Machine-learning estimates, not calculations

With ML-r2SCAN+rVV10, we obtain for LaZn(111)/RbLuS2(0001) (remark: this method failed a lab check: work of separation) a work of separation of 0.2 J/m².

With ML-r2SCAN+rVV10, we obtain for Pnma GeS(100) on R-3m Ca2PI(0001) a work of separation of 0.2 J/m².